Machine-learning estimates for known or invented materials:

With ML-r2SCAN, we obtain for amorphous Si₀.₆₈Ta₀.₃₂Ox (remark: a learned potential made the glass) an estimated E_gap (incl. tail states) of 4.16 eV.

With ML-HSE06, we obtain for amorphous Ga–Ge–Si–S (17 at.% Ga, 28 at.% Ge, 18 at.% Si and 37 at.% S) (remark: a learned potential made the glass) an estimated electronic band gap ignoring tail states of 1.98 eV.

With ML-HSE06, we obtain for amorphous Ge34Sb19Te47 (remark: a learned potential made the glass) an estimated electronic band gap ignoring tail states of 1.19 eV.

With ML-r2SCAN, we obtain for amorphous Si-Al-Y-O-N (cation ratio Si:Al:Y = 39:35:26, N/(N+O) = 0.39) (remark: a learned potential made the glass) an estimated E_gap (incl. tail states) of 3.36 eV.

Calculations on amorphous Mg46As40Ta14 oxynitride with 35% N with ML-r2SCAN (remark: a learned potential made the glass) yield an estimated E_gap (incl. tail states) of 2.73 eV.

Calculations on amorphous Ge-Y-O-N (cation ratio Ge:Y = 68:32, N/(N+O) = 0.4) with ML-HSE06 (remark: a learned potential made the glass) yield an estimated E_gap (incl. tail states) of 3.68 eV.

Calculations on amorphous Ga–Sb–Te–Se (8 at.% Ga, 16 at.% Sb, 24 at.% Te and 52 at.% Se) with ML-HSE06 (remark: a learned potential made the glass) yield an estimated electronic band gap ignoring tail states of 1.41 eV.

With ML-HSE06, we obtain for amorphous Si-Sr-Al-O-N (cation ratio Si:Sr:Al = 39:38:23, N/(N+O) = 0.37) (remark: a learned potential made the glass) an estimated E_gap (incl. tail states) of 3.66 eV.